# ML estimates for possibly hypothetical materials (not simulated directly)

| compound | symmetry | system | theory | remark | result |
|---|---|---|---|---|---|
| monoclinic BaMoO4 (barium molybdate) | C2/m, #12 | - | ML-DFT-r2SCAN | - | total (electronic + ionic) dielectric constant 7.7 |
| tetragonal SnMgSc2 | P4/mmm, #123 | neutral point defect V(Mg), Mg-rich conditions | ML-DFT-r2SCAN | - | formation energy 1.09 eV |
| amorphous Si79Ta21 oxynitride with 36% N | - | - | ML-DFT-r2SCAN | a learned potential made the glass | ΔE_form -2.13 eV/atom |
| tetragonal AgLaTe2 | P-42_1m, #113 | - | ML-r2SCAN+rVV10 | - | valence-band hole effective mass 0.61 m₀ |
| tetragonal ZnRhY | P4/m, #83 | - | ML-PBEsol+SOC | - | ρ(300 K) 39.6 μΩ-cm |
| fergusonite holmium tantalate | C2/c, #15 | point defect Mg(Ho), at the defect's most favorable μ limit | ML-r2SCAN with HSE06 band edges | further charges may be stable | E_form (E_F at midgap) 0.46 eV |
| rhombohedral Sn2Hf2Ba7B4O21 | R3, #146 | - | ML-DFT-r2SCAN | - | total (electronic + ionic) dielectric constant 15.6 |
| AgAlTe2 | I-42d | (001) surface, from the bulk band edges | ML-DFT-HSE06 | - | ionization potential (IP) 5.92 eV |
| BaF2 (110) with a V (110) overlayer | - | - | ML-r2SCAN+rVV10 with HSE06 band edges | - | n-type barrier height 2.16 eV |
| rhombohedral Lu2Cs3Br9 | R-3c, #167 | (11-20) surface, from the bulk band edges | ML-DFT-HSE06 | - | ionization potential (IP) 6.87 eV |
| monoclinic SrSeO3 (strontium selenite) | P2_1/m, #11 | point defect H(i) | ML-r2SCAN with HSE06 band edges | further charges may be stable | (+1/0) charge transition level above the VBM 3.15 eV |
| AlGaAs (Al fraction 0.125)–InAlP (In fraction 0.75) heterointerface (substrate: GaAs(001)) | - | - | ML-HSE06+SOC | this method failed a lab check | CBO (In0.75Al0.25P relative to Al0.125Ga0.875As) 0.12 eV |
| barium tungstate-II | - | - | ML-DFT-r2SCAN | - | r2SCAN high-frequency relative permittivity 3.85 |
| AuTl–HfO2 interface | - | - | ML-DFT-r2SCAN | a learned potential made the glass | work of adhesion W_ad for rigid separation 0.34 J/m² |
| film of NiSi2 on CdSe (0001) | - | - | ML-DFT-r2SCAN | - | interface energy E_int 0.90 J/m² |
| orthorhombic Cu3Sr2 | Cmcm, #63 | (010) surface | ML-DFT-PBEsol | - | work function Φ 2.56 eV |
| trigonal SrMg2N2 (0001) on a cubic AlAs (110) substrate | - | - | ML-r2SCAN+rVV10 | this method failed a lab check | work per unit area to separate the interface into two free surfaces 0.90 J/m² |
| triclinic NbLi7O6 | P1, #1 | - | ML-r2SCAN+rVV10 | - | enthalpy of formation -2.39 eV/atom |
| hexagonal WN (10-10) on a rhombohedral MoS2 (0001) substrate | - | - | ML-r2SCAN+rVV10 | this method failed a lab check | work per unit area to separate the interface into two free surfaces 0.42 J/m² |
| Ag(001) on SiC(10−10) (4H structure) | - | - | ML-r2SCAN+rVV10 with HSE06 band edges | - | n-type barrier height 1.75 eV |
| orthorhombic CuRbTeS3 | Pbca, #61 | - | ML-r2SCAN+rVV10 | - | valence-band hole effective mass 2.61 m₀ |
| monazite-type lanthanum vanadate | - | point defect H(i) | ML-DFT-HSE06 | further charges may be stable | (+1/0) charge transition level above the VBM 3.42 eV |
| rhombohedral AlNaS2 | R-3c, #167 | - | ML-DFT-r2SCAN | - | conduction-band effective mass 0.51 m₀ |
| tetragonal LaZn2Pd4Ge | P4/mmm, #123 | - | ML-DFT-r2SCAN | - | predicted electronic band gap 0.00 eV |
| rhombohedral AgPt2PdBa6 | R3, #146 | interchange of one Pt atom and one Ba atom, charge: 0 | ML-DFT-r2SCAN | - | energy cost of swapping two nearby atoms 3.42 eV |
| LuCd2SbO6 | R3 | Cd migration by the vacancy mechanism, charge: 3, path: the easiest | ML-HSE06 on a learned potential's paths | - | migration energy 1.80 eV |
| monoclinic MnO2 (manganese dioxide) | Cm, #8 | neutral point defect V(O), O-rich conditions | ML-r2SCAN+U | - | formation energy 2.26 eV |
| Mg8In3Ag5Al12 | Cmm2 | - | ML-r2SCAN, quasi-harmonic to first order | - | direction-averaged linear expansion coefficient α_L(300 K) computed with the r2SCAN functional 18.1 ppm/K |
| HfAlCN | P3m1 | - | ML-r2SCANh | - | total (electronic + ionic) dielectric constant 22.2 |
| YBeSn | Pnma | (001) surface | ML-DFT-r2SCAN | - | work function Φ 3.34 eV |
| rock-salt NiO (100)/cubic RuGe (110) interface | - | - | ML-r2SCAN+rVV10 with HSE06 band edges | - | VBO (NiO relative to RuGe) -1.73 eV |
| β-In0.25Ga1.75O3/β-Al0.75In0.5Ga0.75O3 on β-In0.25Ga1.75O3(001) | - | - | an ML model of a dielectric-dependent hybrid+SOC | this method failed a lab check | CBO (β-Al0.75In0.5Ga0.75O3 relative to β-In0.25Ga1.75O3) 0.25 eV |